# Surrogate-model predictions for known or invented materials (not calculations)

ML-r2SCAN run on SrSn₂Si₂ in I4/mmm finished: intensity reflection coefficient at 650 nm = 58.6 %
ML-r2SCAN run on Hf₅Ge₃Ga in P6₃/mcm finished: intensity reflection coefficient at 650 nm = 49.2 %
ML-r2SCAN run on Sr₃La₄Fe₉Rh₈ in C2/m finished: intensity reflection coefficient at 650 nm = 53.8 %
ML-r²SCAN+rVV10 run on BaY3Pd in Pmn21 finished: intensity reflection coefficient at 650 nm = 54.3 %